crystal	space group	theory	bare plasma frequency ωpl [eV]
Sr2In2Ag2Sb	C2/m	ML-r2SCAN+rVV10	3.48
Sr3Zn2Ga2Ge18Ir15	C222	ML-DFT-r2SCAN	2.31
FeRhMo6	Amm2	ML-DFT-r2SCAN	4.19
CdTi4N3	P63/mmc	ML-DFT-r2SCAN	2.97